# ML estimates for materials that may not exist

* Ag1 As1 Sc1 (Pnma, no. 62): ML-HSE06 estimated band gap 0.0 eV
* Ag3 Au1 Ge2 Mg2 S8 (Pnnm, no. 58): ML-HSE06 estimated band gap 2.3 eV
* Al1 Ca2 F13 Li9 N1 (I4/mmm, no. 139): ML-HSE06 estimated band gap 4.0 eV
* Al3 Ir1 O4 Se2 (Pm, no. 6): ML-HSE06 estimated band gap 2.1 eV